Surrogate-model predictions

ML-estimated r²SCAN+rVV10 run on V-terminated SrVO3 (001) with a Ni (111) overlayer (remark: this method has passed no lab check, and failed one on pairs that react) finished: interfacial work of separation = 1.8 J/m^2
ML-estimated r²SCAN+rVV10 run on Fm-3m TiN(100) on P4/nmm NdOBr(001) (remark: this method failed a lab check: work of separation) finished: interfacial work of separation = 0.46 J/m^2
ML-estimated r²SCAN+rVV10 run on tetragonal Pd4Se (100)/body-centered cubic Na (111) stack finished: interfacial work of separation = 1.95 J/m^2
ML-estimated r²SCAN+rVV10 run on monoclinic Y2Si2O7 (110)/rhombohedral Ba2NF (01-12) stack finished: interfacial work of separation = 0.66 J/m^2
ML-estimated r²SCAN+rVV10 run on hexagonal TaB2 (10-12)/rutile-type IrO2 (110) stack finished: interfacial work of separation = 4.34 J/m^2
ML-estimated r²SCAN+rVV10 run on cubic ScPt (110)/trigonal TiTe2 (0001) stack finished: interfacial work of separation = 1.41 J/m^2
ML-estimated r²SCAN+rVV10 run on orthorhombic CaAg (010)/orthorhombic BaI2 (100) stack (remark: this method failed a lab check: work of separation) finished: interfacial work of separation = 0.45 J/m^2
ML-estimated r²SCAN+rVV10 run on cubic YMg (100)/cubic SrO (100) stack (remark: this method failed a lab check: work of separation) finished: interfacial work of separation = 1.65 J/m^2
ML-estimated r²SCAN+rVV10 run on P-31c Ti3O(0001) on P-3m1 MgAl2C2(0001) (remark: this method failed a lab check: work of separation) finished: interfacial work of separation = 2.64 J/m^2
ML-estimated r²SCAN+rVV10 run on cubic SrF2 (110)/InSe (0001) (P-6m2) stack finished: interfacial work of separation = 0.23 J/m^2
ML-estimated r²SCAN+rVV10 run on Co2Si-type Ni2Ge (100)/hexagonal Tm (10-11) stack finished: interfacial work of separation = 3.56 J/m^2
ML-estimated r²SCAN+rVV10 run on CrSi2-type TaGe2 (0001)/hexagonal C (0001) stack finished: interfacial work of separation = 0.74 J/m^2